Within ML-DFT (r2SCAN), CdS (0001) contacted by VPt2 is found to have an interface energy of 1.15 J/m².